Machine-learning estimates, not calculations

Task: estimate the ML-estimated HSE06 result for the Al_Ga substitutional defect and Hf at a site normally held by Ga side by side in wurtzite GaN.
Answer: E_B (neutral) 0.02 eV

Task: estimate the estimated HSE06 result for Lu on Al's site next to O on Al's site in α-Al2O3.
Answer: binding energy (positive if they attract) (Lu_Al(0) + O_Al(-2) → Lu_Al–O_Al(-2)) 1.21 eV

Task: estimate the surrogate HSE06 result for the Ti_Hf-H_i pair in monoclinic HfO2.
Answer: complex binding energy, Ti_Hf(-1) + H_i(+1) → Ti_Hf–H_i(0) 0.57 eV

Q: What does estimated HSE06 give for the I-on-Si substitution and Ga on the Si sublattice side by side in 4H-SiC?
A: The energy lowering upon pairing, Ga_Si(-1) + I_Si(0) → Ga_Si–I_Si(-1) is 0.18 eV.